Formula  Functional  Remark  Interfacial work of separation [J m-2]
Pt(001) on NaCl(001) (rock salt structure)  ML-r²SCAN+rVV10  this method failed a lab check  0.58
Rh(111) on S-ended Ti2SC(0001) (211 MAX structure)  ML-r²SCAN+rVV10  this method failed a lab check  2.45
rock salt-type NaCl (001)/Ce (001) interface  ML-r²SCAN+rVV10  this method failed a lab check  0.38
C-terminated tungsten carbide-type WC (0001)/RuAl (110) interface  ML-r²SCAN+rVV10  this method failed a lab check  5.90
rutile-type SnO2 (110)/Sc (0001) interface  ML-r²SCAN+rVV10  this method failed a lab check  4.76
rutile-type IrO2 (101)/Cd (0001) interface  ML-r²SCAN+rVV10  this method failed a lab check  1.67
α-MoB-type MoB (110)/Ti (0001) interface  ML-r²SCAN+rVV10  this method failed a lab check  4.98
fluorite-type BaF2 (111)/Au (001) interface  ML-r²SCAN+rVV10  this method failed a lab check  0.46
spinel-type ZnAl2O4 (001)/Cu (111) interface  ML-r²SCAN+rVV10  this method failed a lab check  0.87
rock salt-type LiCl (001)/Ni (001) interface  ML-r²SCAN+rVV10  this method failed a lab check  0.56
sinoite-type Si2N2O (010)/Al (001) interface  ML-r²SCAN+rVV10  this method failed a lab check  1.89
Pt-terminated delafossite-type PtCoO2 (0001)/Bi (0001) interface  ML-r²SCAN+rVV10  this method failed a lab check  2.80
trigonal boria-type B2O3 (01−11)/AgMg (110) interface  ML-r²SCAN+rVV10  this method failed a lab check  0.34
rock salt-type ZrN (110)/Mo (110) interface  ML-r²SCAN+rVV10  this method failed a lab check  3.90
Au(001) on NiGe(011) (MnP structure)  ML-r²SCAN+rVV10  this method failed a lab check  2.20
rock salt-type TiC (001)/Os (0001) interface  ML-r²SCAN+rVV10  this method failed a lab check  3.74